{"formula": "amorphous SiO2/HfO2 with an oxide layer of 50% V and 50% Y", "xc": "ML-r²SCAN", "remark": "a learned potential made the glass; this method failed a lab check; the HfO2 is largely crystalline", "Vth shift [V]": -0.24}
{"formula": "Cu8Sr16O23", "sg": "No. 2", "xc": "ML-r²SCAN", "electron effective mass m* [mₑ]": 8}
{"formula": "Sc3AsO6", "sg": "No. 164", "case": "point defect V(O)", "xc": "ML-HSE", "remark": "further charges may be stable", "(+/0) CTL above the VBM [eV]": 2.2}
{"formula": "Hg0.375Zn0.625S0.25Te0.75/AlxGa1−xSb (x = 0.625) interface on a (001) GaSb substrate", "xc": "ML-HSE06 + SOC", "remark": "this method failed a lab check", "conduction-band edge of Al0.625Ga0.375Sb above that of Hg0.375Zn0.625S0.25Te0.75 [eV]": 0.8}
{"formula": "amorphous Al38Si34Cu28 oxynitride with 32% N", "xc": "ML-r2SCAN+rVV10", "remark": "a learned potential made the glass", "tensile modulus [GPa]": 135}
{"formula": "YSi2 (001) (I41/amd)/Al2O3 (100) (C2/m) contact", "xc": "ML-r2SCAN+rVV10 with HSE06 band edges", "remark": "this method failed a lab check", "electron barrier height [eV]": 2.8}
{"formula": "CdO (100) (Fm-3m)/AlSb (111)B (F-43m), fit 2", "xc": "ML-r2SCAN+rVV10", "remark": "this method failed a lab check", "interfacial work of separation [J/m2]": 1.6}
{"formula": "ZnRhCr4", "sg": "No. 65", "xc": "ML-r²SCAN", "formation energy per atom [eV atom⁻¹]": -0.1}
{"formula": "Cd3Se2S", "sg": "Cc", "case": "interstitial Ag", "xc": "an ML model of the study of a defect (r2SCAN+rVV10, against HSE06's band edges)", "remark": "further charges may be stable", "defect formation energy at mid-gap under the most favorable growth conditions [eV]": 0.7}
{"formula": "chromium tantalate (CrTaO4)", "sg": "No. 109", "case": "(112) surface, from the bulk band edges", "xc": "ML-HSE", "IP [eV]": 8.0}
{"formula": "crystalline TaZr electrode on a-HfSiO4", "xc": "ML-r²SCAN", "remark": "a learned potential made the glass", "unrelaxed work of adhesion [J/m2]": 2.8}
{"formula": "InPd2La", "sg": "No. 194", "case": "(10-10) surface", "xc": "ML-r²SCAN", "work function φ [eV]": 3.7}
{"formula": "amorphous Si49Al43Y8 oxide", "xc": "ML-r²SCAN", "remark": "a learned potential made the glass", "formation energy E_f [eV atom⁻¹]": -3.1}
{"formula": "BeCaLiF5", "sg": "No. 12", "xc": "ML-r²SCAN", "electron effective mass m* [mₑ]": 0.7}
{"formula": "crystalline Hf3AlC4 electrode on a-HfSiO4, with 4.5 interfacial O atoms per nm²", "xc": "ML-r²SCAN", "remark": "a learned potential made the glass; this method failed a lab check", "WF_eff [eV]": 3.8}
{"formula": "Na2TaPoBiRu", "sg": "No. 216", "case": "absolute temperature 300 K", "xc": "ML-r²SCAN", "kL (no isotope scattering) [W/(m·K)]": 2.2}
{"formula": "V2CsCl7", "sg": "No. 11", "case": "absolute temperature 300 K", "xc": "ML-r2SCAN+U+rVV10", "kL (no isotope scattering) [W/(m·K)]": 0.8}
{"formula": "amorphous As94Ti6 oxide", "xc": "ML-r²SCAN", "remark": "a learned potential made the glass", "formation energy E_f [eV atom⁻¹]": -1.8}
{"formula": "Cu2BaS2", "sg": "No. 14", "case": "point defect V(Cu)^×, Cu-rich", "xc": "ML-r2SCAN+rVV10", "E_form [eV]": 0.1}
{"formula": "Sn", "sg": "Fd-3m", "case": "dilute La solute", "xc": "ML-r²SCAN", "solution energy relative to the elemental solute [eV]": -0.4}
{"formula": "Au2Ni2AlTh2", "sg": "No. 191", "xc": "ML-r²SCAN", "unscreened plasma frequency [eV]": 3.8}
{"formula": "amorphous Zn51Si25Sn24 oxide", "xc": "ML-r2SCAN+rVV10", "remark": "a learned potential made the glass", "dens. [g/cc]": 5.0}
{"formula": "V4CrSi3", "sg": "I4/mcm", "case": "V and Cr on each other's sites, charge: 0", "xc": "ML-r²SCAN", "formation energy of a pair of neighbouring anti-site defects [eV]": 0.3}
{"formula": "Rh15FeO24", "sg": "No. 146", "case": "(10-11) surface, from the bulk band edges", "xc": "ML-r²SCAN", "IP [eV]": 5.5}